All values below are estimates from a machine-learned model of what the named method would give, not calculations or measurements. Some random noise has been added.

With the ML-estimated HSE06 functional, the binding energy (drop in energy from two distant neutral defects to one neutral pair) for the first-neighbour pair formed by a single Sc interstitial and W on the Ti sublattice in tetragonal SrTiO3 works out to about 1.7 eV.
With the ML-estimated r2SCAN functional, the interface segregation energy for one Ge atom in place of a host Si atom sitting between the Ta2B film and the Si(001) surface (remark: an idealized interface) works out to about -0.1 eV.
Here the neutral complex binding energy for Mn at a site normally held by Ga directly beside the N-on-P substitution in GaP (F-43m) is given by ML-estimated HSE06 as about 0.43 eV.
Note on the Sb2SV cluster in Ge (Fd-3m): total neutral-cluster binding energy with ML-estimated HSE06 is 5.2 eV.
The ML-estimated HSE06 result for the neutral binding energy (referenced to the two isolated neutral defects, positive if pairing is favoured) of one S atom in an interstitial position next to the Fe_i defect in WS2 (P63/mmc) is about 0.9 eV.
Density functional theory with ML-estimated HSE06 puts the binding energy (neutral pair relative to its separate neutral parts, positive if bound) for substitutional Cd on the Si site paired with one Ta atom in place of a host Si atom at nearest-neighbour distance in β-Si3N4 at 4.58 eV.
If you need the interfacial dopant segregation energy for In occupying one Si site at the plane of contact between Ti2AlN and Si(110) (remark: an idealized interface), ML-estimated r2SCAN gives -1.2 eV.
Q: What is the ML-estimated r2SCAN segregation energy (negative when the best interface site is more stable than a site inside the semiconductor) for the Ag_i defect at the SrSi/SiGe(110) interface (remark: an idealized interface)? A: -2.67 eV.
